Machine-learning estimates

When Zn₂Al₂PN₅ in P1 is calculated with ML-HSE06, the estimated bandgap energy is 4.63 eV.
When Zn3Co2Ge4O14 in C2/c is calculated with ML-HSE06, the estimated bandgap energy is 3.97 eV.
When Ag₂CaCeBr₈ in P2₁2₁2₁ is calculated with ML-HSE06, the estimated bandgap energy is 1.42 eV.
We ran ML-HSE06 on AgScSn₂F₈ in P1̄ and found that its estimated bandgap energy is 4.11 eV.
We ran ML-HSE06 on CuNb2O6 in P3221 and found that its estimated bandgap energy is 3.40 eV.
When SbSe2O4F3 in C2/c is calculated with ML-HSE06+D3, the estimated bandgap energy is 4.55 eV.
When LaCu₃S₂ in C2/m is calculated with ML-HSE06, the estimated bandgap energy is 1.02 eV.
We ran ML-HSE06 on Rb2LiPdCl6 in C2/m and found that its estimated bandgap energy is 1.70 eV.